Estimated by a model fitted to DFT

monoclinic HfO2, O monovacancy directly beside P substituting for Hf by ML-predicted HSE06 (remark: shallow levels aren't counted) → transition level above valence band (+1/0) 4.06 eV
monoclinic ZrO2 [P21/c], Ca substituting for Zr next to Mg substituting for Zr by ML-estimated HSE06 (remark: shallow levels aren't counted) → 0/-2 ionization level above the VBM 1.33 eV
cubic Y2O3 [Ia-3], interstitial O beside Zn substituting for Y by ML-estimated HSE06 (remark: shallow levels aren't counted) → 0/-1 thermodynamic level (from VBM) 1.45 eV
ceria (CeO2) [Fm-3m], single O vacancy with Ga occupying one O site as its nearest neighbour by ML-predicted HSE06 → association energy for Ga_O(+5) + v_O(+2) → Ga_O–v_O(+7) -0.83 eV
wurtzite ZnO [P63mc], nearest-neighbor pair of a Ni_i interstitial and a Cr interstitial by estimated HSE06 → binding energy (positive if they attract) (between neutral defects) 0.44 eV
2H-WSe2, Mg on W's site next to Nb on W's site by ML-predicted HSE06 (remark: shallow levels aren't counted) → (-3/-4) level measured from the valence band maximum 1.45 eV
HfZrO4 [Pc], complex of substitutional In on the Hf sublattice and substitutional N on the O sublattice, an ordered alloy by surrogate HSE06 (remark: shallow levels aren't counted) → +1/0 charge-state transition energy above the VBM 2.06 eV
c-Si, nearest-neighbor pair of S substituting for Si and a B atom occupying a Si site by surrogate HSE06 (remark: shallow levels aren't counted) → ε(+1/0) above the valence band maximum 0.84 eV